Surrogate-model predictions

* I4/mcm Mo5Si3(110) on Fm-3m K2SiF6(110): ML-predicted r²SCAN+rVV10 (remark: this method failed a lab check: work of separation) interfacial work of separation 0.43 J m⁻²
* Ni3Se2 (10-11) (R32)/ThS2 (001) (Pnma) junction: ML-predicted r²SCAN+rVV10 (remark: this method failed a lab check: work of separation) interfacial work of separation 0.82 J m⁻²